ML-r2SCAN+rVV10 gives the P3_121 BeF2(10-10)/P6_3/mmc Ti3Al(0001) interface (remark: this method failed a lab check) a work of separation of 2.0 J/m².
ML-r2SCAN+rVV10 predicts that the C2/c Ta2O5(111)/Cmc2_1 Si2N2O(010) interface (remark: this method failed a lab check) has a work of separation of 2.1 J/m².